Properties predicted by machine learning for possibly hypothetical materials (not calculations).

When a-TmTaO<sub>4</sub>/4H-SiC is calculated with ML-r2SCAN with hybrid band edges (remark: a learned potential made the glass; this method failed a lab check; 4f levels left out), the electron barrier is 0.3 eV.

We ran ML-r2SCAN on intermetallic Sr<sub>3</sub>ZnIn<sub>4</sub> in P-3m1 and found that its formation energy is -0.5 eV/atom.

When the (01-12) facet of Zr<sub>3</sub>Se<sub>5</sub> (zirconium selenide) in R-3m is calculated with ML-r2SCAN+rVV10, the surface energy is 0.5 J/m2.

We ran ML-r2SCAN+rVV10 on the (100) facet of MoO<sub>3</sub> (molybdenum oxide) in P2<sub>1</sub>3 and found that its surface energy is 0.5 J/m2.

When melt-quenched amorphous SiCaON (21.5 at.% Si, 21.5 at.% Ca, 41.6 at.% O and 15.4 at.% N) is calculated with ML-r2SCAN with HSE06's shift (remark: a learned potential made the glass; this method failed a lab check), the predicted Tauc gap is 5.0 eV.

We ran ML-r2SCAN on Nb<sub>2</sub>SnN (niobium tin nitride) in P6<sub>3</sub>/mmc and found that its phonon-limited resistivity at 300 K is 25 μΩ cm.

When the (11-2) facet of Ba<sub>2</sub>CdIn<sub>2</sub>P<sub>4</sub> (barium cadmium indium phosphide) in C2/m is calculated with ML-r2SCAN+rVV10, the surface energy is 0.6 J/m2.

When CsYCdTe<sub>3</sub> (cesium yttrium cadmium telluride) in Cmcm is calculated with ML-r2SCAN+rVV10, the mean electron effective mass is 0.6 m_e.

When Cs15Ca6Gd2Pb3F39 in Amm2 is calculated with ML-r2SCAN, the static dielectric constant is 10.

When tetragonal silver ruthenium fluoride (Ag2RuF6) in No. 136 is calculated with ML-r2SCAN, the hole mass is 8 m_e.

When B vacancy in B2AsP in P-4m2 (in the growth that favours it most) is calculated with ML-r2SCAN with HSE06 band edges (remark: further charges may be stable), the formation energy with Fermi level in mid gap is 3.2 eV.

When a N vacancy in MgWN<sub>2</sub> (magnesium tungsten nitride) in P6<sub>3</sub>/mmc is calculated with ML-r2SCAN with HSE06 band edges (remark: further charges may be stable), the transition level above valence band (0/-1) is 0.7 eV.

When Ca<sub>3</sub>Zn<sub>4</sub>Ag<sub>2</sub>Te<sub>2</sub>N<sub>4</sub> in R-3m is calculated with ML-HSE06 with spin-orbit coupling where it matters, averaged at 300 K, over all directions, the mean hole mass in HSE06 is 0.4 mₑ.

We ran ML-HSE06 on Ba<sub>15</sub>Bi<sub>8</sub>Te<sub>6</sub>As<sub>2</sub>Se<sub>24</sub> in Pnma and found that its predicted band gap is 1.6 eV.

When SrLaScZrO<sub>6</sub> in Pc is calculated with ML-G0W0 with spin-orbit coupling, the predicted band gap is 6.3 eV.

We ran ML-r2SCAN+rVV10 on the Mo-terminated Mo<sub>3</sub>Si(110)–Pb(111) interface (remark: this method failed a lab check) and found that its work of separation is 2.4 J/m².

When the ML SnO/CoSi<sub>2</sub>(110) interface is calculated with ML-r2SCAN+rVV10, the unrelaxed work of separation is 1.4 J/m².

When the Sr<sub>2</sub>CdB<sub>6</sub>O<sub>12</sub>(001) surface in Cmce (from the bulk band edges) is calculated with ML-r2SCAN, the ionization energy is 6.3 eV.

We ran ML-r2SCAN+rVV10 on amorphous Hf53Zr29Ta18 oxide (remark: a learned potential made the glass) and found that its Young's modulus is 137 GPa.

We ran ML-r2SCAN on intermetallic VPd<sub>6</sub>In in P4/mmm and found that its bulk modulus is 173 GPa.

When a neutral Sr vacancy in SrAlF5 in Cmcm (Sr-rich) is calculated with ML-r2SCAN+U, the formation energy is 15.0 eV.

We ran ML-r2SCAN+U on SnSCuO4 in Cc and found that its hole mass is 2.8 m_e.

When Li<sub>2</sub>AgBr<sub>2</sub>Cl in Cmc2<sub>1</sub> is calculated with ML-r2SCAN+rVV10 (remark: without LO-TO splitting), the highest zone-center phonon frequency is 367 cm-1.

We ran ML-r2SCAN on the (100) facet of U<sub>3</sub>Al<sub>2</sub>ZnSb<sub>6</sub> (uranium aluminum zinc antimonide) in P4/nmm and found that its surface energy is 0.8 J/m2.